Estimated by a model fitted to DFT

Within ML-predicted r²SCAN+rVV10, rock-salt nickel oxide (100)/tetragonal strontium peroxide (001) is found to have a work of separation of 0.83 J m-2. Within ML-predicted r²SCAN+rVV10, monoclinic hafnium tritelluride (001)/cubic BaMoO<sub>3</sub>(110) is found to have a work of separation of 0.68 J m-2. Within ML-predicted r²SCAN+rVV10, tetragonal diplatinum silicide (112)/monoclinic Pt<sub>3</sub>Si(10-1) is found to have a work of separation of 3.02 J m-2. Within ML-predicted r²SCAN+rVV10, body-centered cubic vanadium(110)/trigonal calcium iodide (0001) (remark: this method failed a lab check: work of separation) is found to have a work of separation of 0.27 J m-2. aluminum(001) on top of yttrium fluoride (111) was studied in ML-predicted r²SCAN+rVV10 (remark: this method failed a lab check: a work of adhesion's change between two substrates), where its work of separation equals 0.45 J m-2. Within ML-predicted r²SCAN+rVV10, I4/m Ti4O5(101) on Fm-3m NiSi2(111) is found to have a work of separation of 3.34 J m-2. Within ML-predicted r²SCAN+rVV10, TiAl3-type NbGa<sub>3</sub>(101)/FeSi-type PdGa(100) is found to have a work of separation of 2.64 J m-2. Within ML-predicted r²SCAN+rVV10, P4/mmm NbRu(101) on Cmcm NiB(010) is found to have a work of separation of 4.04 J m-2. hexagonal Ta<sub>2</sub>AlC(0001)/orthorhombic Ru<sub>5</sub>Si<sub>3</sub>(110) was studied in ML-predicted r²SCAN+rVV10, where its work of separation equals 5.57 J m-2. Within ML-predicted r²SCAN+rVV10, tetragonal Ba<sub>2</sub>Nb<sub>5</sub>O<sub>9</sub>(001)/spinel zinc chromite (100) (remark: this method failed a lab check: work of separation) is found to have a work of separation of 2.21 J m-2. cubic hafnium nitride (100)/cubic trivanadium silicide (100) was studied in ML-predicted r²SCAN+rVV10, where its work of separation equals 3.67 J m-2. Within ML-predicted r²SCAN+rVV10, R-3m KErTe2(10-14) on Cmc21 Si2N2O(010) is found to have a work of separation of 1.59 J m-2. I4/mcm Ta2Ni(110) on P63/mmc MoS2(0001) was studied in ML-predicted r²SCAN+rVV10 (remark: this method failed a lab check: work of separation), where its work of separation equals 1.96 J m-2. Within ML-predicted r²SCAN+rVV10, CrB-type nickel monoboride (010)/cubic rubidium bromide (100) (remark: this method failed a lab check: work of separation) is found to have a work of separation of 0.37 J m-2. P4/mmm BaNb4O6(001) on Fm-3m AgBr(100) was studied in ML-predicted r²SCAN+rVV10 (remark: this method failed a lab check: work of separation), where its work of separation equals 0.96 J m-2. Within ML-predicted r²SCAN+rVV10, rhombohedral Pt<sub>3</sub>Te<sub>4</sub>(0001)/trigonal hafnium ditelluride (0001) is found to have a work of separation of 0.42 J m-2.